Output of a DFT surrogate for real and hypothetical materials (not calculations).

When AsInPd2 (space group P2_1/c) is calculated with ML-r²SCAN, the unscreened plasma energy of the conduction electrons is 3.75 eV.
We ran ML-r²SCAN shifted to the HSE06 gap on Cd2K5F12 (space group P-1) and found that its predicted absorption threshold measured from the band-gap energy is 0.041 eV.
When Ga-jadeite (GaNaO6Si2) is calculated with ML-r²SCAN, the magnetization M is 0.000 μB/atom.
We ran ML-r²SCAN on OSc2Sn2Sr2 (space group Imm2) and found that its Fermi velocity vF (rms) is 3.33 ×10⁵ m/s.
We ran ML-r²SCAN on BaPd9Al4 (space group I4/mcm) and found that its highest plasma frequency ωp in any direction is 3.92 eV.
We ran ML-r²SCAN with HSE06 band edges on a Mn dopant on a Mo site in Mo2O11P2 (space group Pnma) (optimal growth conditions for forming the defect) (remark: further charges may be stable) and found that its formation energy (charge -1, Fermi level at VBM) is 5.96 eV.
When ScSn6Ge6 (space group P6/mmm) is calculated with ML-r²SCAN, the E_coh is 3.58 eV atom⁻¹.
We ran ML-r²SCAN+rVV10 on Ga3InSb4 (space group C2) and found that its elastic stiffness C11 is 93 GPa.